Machine-learning estimates, not calculations

At the estimated r²SCAN+rVV10 level, a film of L12 HfIr₃(111) on cubic DyH₂(111) shows a work of separation of 3.04 J/m².